Machine-learning estimates, not calculations

With surrogate hybrid DFT (HSE06), we obtain for W migration by the vacancy mechanism in SiC in P63mc (4H, on Si's site, paired with a vacancy of Si, charge -1) a migration barrier of 4.11 eV.
Calculations on Mn hopping between interstitial positions in zinc telluride in F-43m, no. 216 (zinc-blende, q = +1) with ML-hybrid DFT (HSE06) yield a migration barrier of 0.49 eV.
Calculations on Ar hopping between interstitial positions in lithium tantalate in R3c, no. 161 (rhombohedral, q = 0) with ML-DFT (r2SCAN) yield a migration barrier of 0.95 eV.
Calculations on Te hopping between interstitial positions in carbon in Fd-3m, no. 227 (diamond-cubic, q = +1) with ML-estimated DFT (r2SCAN) yield a migration barrier of 4.78 eV.
With ML-estimated DFT (r2SCAN), we obtain for diffusion of the Ge_Zn-V_Zn complex in zinc selenide in F-43m, no. 216 (zinc-blende, q = 0) a migration barrier of 1.74 eV.
Calculations on Zr hopping between interstitial positions in disilicon dinitride oxide in Cmc21, no. 36 (orthorhombic, q = +4) with surrogate DFT (r2SCAN) yield a migration barrier of 1.53 eV.
Calculations on S hopping between interstitial positions in tin monoxide in P4/nmm, no. 129 (tetragonal, q = 0) with ML-estimated hybrid DFT (HSE06) yield a migration barrier of 0.9 eV.
With ML-hybrid DFT (HSE06), we obtain for Co hopping between interstitial positions in aluminum arsenide in F-43m, no. 216 (zinc-blende, q = +2) a migration barrier of 0.73 eV.